## BaCa23Sn4O32 (space group Cmmm)
ML-r²SCAN results
hole mass: 3.18 m_e

## GeSiSe3 (space group P2_1/c, no. 14)
ML-r2SCAN+rVV10 results
hole mass: 1.14 m_e

## HgCs2S2 (space group Cmmm, no. 65)
ML-r2SCAN+rVV10 results
hole mass: 1.75 m_e

## PdBa2H4 (space group I4/mmm, no. 139)
ML-r2SCAN+rVV10 results
hole mass: 0.72 m_e

## CdSeHCl (space group P6_3mc, no. 186)
ML-r2SCAN+rVV10, averaged at 300 K results
mean hole mass: 1.44 mₑ

## Mg12Li2Sr8Fr3P15 (space group Fmm2, no. 42)
ML-r²SCAN results
hole mass: 1.04 m_e

## TaPmO4 (space group P2/c, no. 13)
ML-r²SCAN results
hole mass: 2.20 m_e

## Zr7FeO16 (space group P1, no. 1)
ML-r²SCAN results
hole mass: 7.9 m_e

## Ni2CuLu2SmO6 (space group C2/c, no. 15)
ML-r²SCAN results
hole mass: 4.2 m_e

## BaEu2P2O8 (space group R-3m, no. 166)
ML-r²SCAN results
hole mass: 37 m_e

## CdNaCsBr4 (space group P2_1/m, no. 11)
ML-r2SCAN+rVV10 results
hole mass: 1.47 m_e

## K2AuVSe4 (space group P4mm)
ML-r2SCAN+rVV10 results
hole mass: 0.93 m_e

## AlSc3Te6 (space group Cmc2_1, no. 36)
ML-r2SCAN+rVV10 results
hole mass: 0.50 m_e

## barium monoselenide (space group Fm-3m, no. 225)
ML-r2SCAN+rVV10 results
hole mass: 0.82 m_e

## CsLaCdO3 (space group P21/m)
ML-r²SCAN results
hole mass: 4.4 m_e

## AuCuSe2S2 (space group P2_1/m, no. 11)
ML-r²SCAN results
hole mass: 0.68 m_e

## SnMg3Cl8 (space group R-3m, no. 166)
ML-r2SCAN+rVV10 results
hole mass: 1.86 m_e

## CsSrAsO3 (space group P213)
ML-r²SCAN results
hole mass: 8.8 m_e

## ZrBe2ZnCr2Se8 (space group C2/c)
ML-r2SCAN+rVV10 results
hole mass: 0.80 m_e

## NpLa2Tl3Te6 (space group C2/m, no. 12)
ML-r2SCAN+rVV10 results
hole mass: 0.62 m_e

## MoRb2OF5 (space group I4mm, no. 107)
ML-r2SCAN+U+rVV10 results
hole mass: 27.5 m_e

## RbPHSe3 (space group C2/m, no. 12)
ML-r2SCAN+rVV10 results
hole mass: 0.96 m_e

## InVMo2O8 (space group P-3m1)
ML-r2SCAN+U results
hole mass: 6.7 m_e

## Ag3InF9 (space group Cc)
ML-r²SCAN results
hole mass: 15.0 m_e

## Al16MgY3Li3S31 (space group P6_3, no. 173)
ML-r2SCAN+rVV10 results
hole mass: 3.4 m_e

## YInSe3 (space group P3m1)
ML-r2SCAN+rVV10 results
hole mass: 0.97 m_e

## KNbBr6 (space group F-43m)
ML-r2SCAN+rVV10 results
hole mass: 1.52 m_e

## UNaI4Br2 (space group C2, no. 5)
ML-r2SCAN+U+rVV10 results
hole mass: 2.79 m_e

## Cd3Cu9O16 (space group P-4, no. 81)
ML-r2SCAN+U results
hole mass: 7.1 m_e

## Rb2VCl3F (space group Immm)
ML-r2SCAN+U results
hole mass: 28.4 m_e

## AlBeCdLiSe4 (space group Pc, no. 7)
ML-r2SCAN+rVV10, without spin-orbit coupling, averaged at 300 K, over all directions results
mean hole mass: 1.12 mₑ

## Sn4Ge3Pb9Se16 (space group R3m, no. 160)
ML-HSE06 + spin-orbit coupling results
hole mass: 0.174 m_e